Wherever a method is named below, the value is a machine-learned estimate of what it would give, not a calculation or measurement. Some random noise has been added.

Checked the ML-estimated DFT-r2SCAN segregation energy (final minus initial energy as the dopant leaves the semiconductor interior for the best interface site) for a single Nb interstitial at the interface of YAu on Si(110) (remark: an idealized interface) and got about -1.84 eV.
For the $\mathrm{F_{C}}$-$\mathrm{Co_{i}}$ associate in cubic diamond (C), the binding energy (positive if they attract) (between neutral defects) expected from ML-estimated DFT-HSE06 is 7.5 eV.
For reference, the ML-estimated DFT-HSE06 binding energy (energy cost of separating the pair) for neutral defects for Hf on Si's site next to Sr on Si's site in diamond cubic Si (Fd-3m) is 2.6 eV.
Q: What is the ML-estimated DFT-r2SCAN work of separation for Ti(0001) bonded to VSi-terminated V$_3$Si(001) with H at 0.27 monolayer coverage in between (remark: not checked against measurements)? A: about 4.0 J/m2.
ML-estimated DFT-HSE06 | substitutional Re next to substitutional W in α-germanium | binding energy (positive if they attract) (between neutral defects) | 1.4 eV
ML-estimated DFT-HSE06 E_bind (neutral defects, > 0 is attractive) for interstitial B next to interstitial B in ceria (CeO2) (Fm-3m): about 0.8 eV.
At the ML-estimated r2SCAN+rVV10 level, the work of separation (relaxed, with the impurity staying on whichever surface gives the lower energy) for NiAl(110)/HfN(001) with F at a dose of 1.2e15 cm^-2 between film and substrate (remark: this method has passed no lab check, and failed one on pairs that react) is about 0.85 J/m2.
Result for the interface between Bi(0001) and baddeleyite-structured ZrO$_2$(001) containing Al impurities at 7.5e14 cm⁻² (remark: not checked against measurements), ML-estimated DFT-r2SCAN level, relaxed adhesion energy (work per area to split the interface, minimized over which surface keeps the impurity): 0.61 J/m2.
The binding energy for neutral pair from neutral constituents (positive = bound) obtained with ML-estimated DFT-HSE06 for the Be_Al–Ti_i pair in corundum (aluminium oxide) is 7.7 eV.
In this work, the work of adhesion (energy per area to part the interface into relaxed surfaces, leaving the impurity where the energy is lower) for TiN(001) bonded to HfSi(111) with Cl at 11.4 atoms per nm² in between (remark: not checked against measurements) at the ML-estimated DFT-r2SCAN level is 0.45 J/m2.
Based on ML-estimated DFT-HSE06, the association energy for neutral pair from neutral constituents (positive = bound) for the complex formed by a vacant Si site and a Li interstitial (Vac_Si–Li_i) in zinc-blende SiGe (chemically ordered alloy) is estimated at 1.9 eV.
Result for RuO$_2$(100) coated with Pd(001), with an amount of S equivalent to 0.82 ML at the boundary (remark: not checked against measurements), ML-estimated DFT-r2SCAN level, interfacial work of separation: 0.2 J/m2.
